Surrogate-model predictions for known or invented materials:

| compound | space group | case | functional | result |
|---|---|---|---|---|
| Na2NpSnS4 | P2/m | - | ML-r²SCAN+rVV10 | mean electron mass 7.7 m_e |
| Ba5Nb15ZnNi9 | Pmmm | (301) surface | ML-r²SCAN | work function 2.78 eV |